Formula  Functional  Remark  Formation energy [eV/atom]
AlBOx glass (Al:B = 62:38)  ML-r2SCAN+rVV10  a learned potential made the glass  -2.9
amorphous Si66Ta34 at 2.757 g/cm³  ML-r2SCAN+rVV10  a learned potential made the glass  0.1
amorphous In41Zn39Ga20 oxide  ML-r2SCAN+rVV10  a learned potential made the glass  -1.7
amorphous Cu54Sr27Si19  ML-DFT (r2SCAN)  a learned potential made the glass  -0.1
a-Pb45.6Te2.9O51.5  ML-r2SCAN+rVV10  a learned potential made the glass  -1.2
amorphous Ga73Nb27 oxide  ML-r2SCAN+rVV10  a learned potential made the glass  -2.3
a-Hf24Al10.9Zr7.2O16.2N41.7  ML-r2SCAN+rVV10  a learned potential made the glass  -2.2
amorphous Te60Zn40 oxide  ML-r2SCAN+rVV10  a learned potential made the glass  -1.3
MoGa metallic glass (atomic ratio Mo:Ga = 81:19)  ML-r2SCAN+rVV10  a learned potential made the glass  0.2
a-Al20.9Hf10.5Ta4.7O64  ML-r2SCAN+rVV10  a learned potential made the glass  -3.3
amorphous Al57Ca33Cu10 oxynitride with 59% N  ML-r2SCAN+rVV10  a learned potential made the glass  -2.0
amorphous Zn50Tb33Mg17 oxide  ML-r2SCAN+rVV10  a learned potential made the glass  -2.5